Zn4ZrP4 [P-1], P vacancy | ML-HSE06 (remark: further charges may be stable) | (+/0) CTL above the VBM: 0.8 eV
I-42m Cu2CdGeTe4(001) on I-42d CuGaSe2(110), fit 2 | ML-r²SCAN+rVV10 (remark: this method failed a lab check) | work of separation per unit area: 0.4 J m-2
Cu with In in solid solution (500 K) | ML-r2SCAN | free energy change per solute atom on segregation from the bulk to grain boundaries: -0.6 eV
BaGa/a-ZrO2 stack, with 7 interfacial O atoms per nm² | ML-r2SCAN (remark: a learned potential made the glass; this method failed a lab check) | effective workfunction Φ_eff: 3.6 eV
Ta3W2B12 [No. 166], (11-23) facet | an ML model of the study of adsorption in HSE06+D4 (starting from r²SCAN's structures) | energy of adsorption of chlorine from D4-corrected HSE06: -1.9 eV
Zn(0001) on Si2N2O(110) (sinoite structure) | ML-r²SCAN+rVV10 (remark: this method failed a lab check) | interface separation energy: 1.1 J m-2
cubic Cu3TaS4(100)/tetragonal CuInSe2(101) interface | ML-r²SCAN+rVV10 with HSE06 band edges | VBO (Cu3TaS4 relative to CuInSe2): -0.3 eV
Co3IrRh2 [Pmc21] | ML-HSE06 | estimated electronic band gap: 0.0 eV